Task: estimate the ML-r2SCAN result for orthorhombic Mg₂Pd₅P (Pbam).
Answer: predicted band-gap energy 0.0 eV

Task: estimate the ML-r2SCAN+U+rVV10 and HSE06 result for hexagonal Cs₃Mo₂Cl₉ (P6₃/mmc).
Answer: high-frequency dielectric constant 3.1

Task: estimate the ML-r2SCAN result for Al and Si on each other's sites in BaAl2Si2 (P-3m1) (charge: 0).
Answer: close anti-site pair energy 1.6 eV

Q: What does ML-r2SCAN give for amorphous Hf60Al36Nb4 oxide (remark: a learned potential made the glass)?
A: The total dielectric constant (electronic + ionic) is 16.

Q: What does ML-r2SCAN+rVV10 give for Sc2Bi3Au3O12 (P21/c)?
A: The predicted band-gap energy is 1.6 eV.

Q: What does ML-r2SCAN give for tetragonal MgNiSi (P4/nmm)?
A: The shear modulus μ is 45 GPa.

Task: estimate the ML-HSE06 result for the (010) surface of CuSc3O5 (P-1) (from the bulk band edges).
Answer: E_vac − E_VBM 5.3 eV

Task: estimate the ML-r2SCAN+rVV10 result for amorphous Ge33Sb19Te26Se22 (remark: a learned potential made the glass).
Answer: modulus of elasticity 27 GPa

Q: What does ML-r2SCAN give for orthorhombic Y₂Co₂O₅ (Pnma) (at 300 K)?
A: The lattice contribution to thermal conductivity in the isotopically pure limit is 5 W m-1 K-1.

Q: What does ML-r2SCAN with HSE06 band edges give for an antimony substitutional on tellurium in monoclinic Bi₂TeO₆ (P2₁/c) (remark: further charges may be stable)?
A: The acceptor ionization energy (0/-) is 1.2 eV.

Q: What does ML-HSEsol give for tetragonal Cs₄Ca₄As₃P (P4/nmm)?
A: The static dielectric constant ε_0 is 13.

Task: estimate the ML-r2SCAN result for the (023) surface of MgGe2O5 (Cmcm).
Answer: E_vac − E_VBM 7.2 eV

Q: What does ML-r2SCAN give for largely disordered ScBe on an a-HfO₂ substrate (remark: a learned potential made the glass; this method failed a lab check)?
A: The effective work function is 3.4 eV.

Q: What does ML-r2SCAN+rVV10 give for ZrO₂(110) [P2₁/c] covered by Sn(110) [I4₁/amd] (remark: this method failed a lab check)?
A: The work of separation is 0.8 J/m^2.

Task: estimate the ML-r2SCAN+rVV10 with HSE06 band edges result for Mo₂C(010) [Pbcn] on top of Y₂Se₃(001) [Fddd] (remark: this method failed a lab check).
Answer: electron Schottky barrier 0.3 eV

Q: What does ML-HSE06 give for cubic Sr₂₆SnO₂₇ (F4̄3m)?
A: The predicted band-gap energy is 2.9 eV.

Task: estimate the ML-r2SCAN result for orthorhombic MgZr₄Au (Cmmm).
Answer: formation energy per atom -0.2 eV/atom

Task: estimate the ML-r2SCAN result for the zirconium–cobalt anti-site defect pair in monoclinic CoZr₃S₆ (Cm) (charge: 0).
Answer: close anti-site pair energy 1.5 eV

Q: What does ML-r2SCAN+rVV10 give for the (1 0 0) facet of tetragonal Mg₇Ni₂In (P4/mmm)?
A: The workfunction is 3.6 eV.

Task: estimate the ML-r2SCAN result for the (110) surface of Ca2LaMg20Ni12 (Ibam).
Answer: surface energy per unit area 1.0 J/m^2

Task: estimate the ML-r2SCAN+rVV10 result for the TiS₂/1L h-BN contact.
Answer: W_ad (unrelaxed) 0.3 J/m^2

Task: estimate the ML-r2SCAN+rVV10 with HSE06 band edges result for PtIn₂(111) [Fm3̄m] on top of K₂PdCl₆(100) [Fm3̄m] (remark: this method failed a lab check).
Answer: electron Schottky barrier 0.5 eV

Q: What does ML-HSE06 give for monoclinic Cs₅KRbNa₅Ti₄O₁₄ (C2/c)?
A: The high-frequency dielectric constant is 2.8.

Task: estimate the ML-r2SCAN result for Pb₃Ta on an a-Al₂O₃ substrate (remark: a learned potential made the glass).
Answer: W_sep (unrelaxed) 0.3 J/m^2

Q: What does ML-r2SCAN+rVV10 give for Zr₀.₆₁Al₀.₃₁Na₀.₀₈O₁.₇₂₅ glass (remark: a learned potential made the glass)?
A: The formation energy per atom (E_form) is -3.5 eV/atom.

Q: What does ML-r2SCAN give for Ge2N3H (Cmc21)?
A: The electronic contribution to the dielectric constant from r2SCAN is 4.2.

Task: estimate the ML-r2SCAN+rVV10 result for bilayer Mg3Si4O10(OI)2 (remark: this method failed a lab check).
Answer: work of separation 0.27 J/m^2

Task: estimate the ML-r2SCAN+rVV10 with HSE06 band edges result for Pm-3n Mo3Ge(100) on R-3m KErS2(0001) (remark: this method failed a lab check; 4f levels left out).
Answer: electron Schottky barrier 2.7 eV

Q: What does ML-r2SCAN give for V3Pd on 6H-SiC(0001)?
A: The γ_int is 1.4 J/m^2.

Q: What does ML-r2SCAN+rVV10 give for As₂₉Sb₂₆Zr₄₅ glass (remark: a learned potential made the glass)?
A: The mass density (ρ) is 6.4 g cm⁻³.

Q: What does ML-r2SCAN and r2SCAN+rVV10 give for cubic ordered Rb₂Se₀.₅S₀.₅ (Fm3̄m)?
A: The high-frequency dielectric constant is 3.1.

Q: What does ML-r2SCAN+rVV10 give for SrHg(111) [Pm3̄m] covered by SiC(110) [F4̄3m] (remark: this method failed a lab check)?
A: The work of separation is 1.9 J/m^2.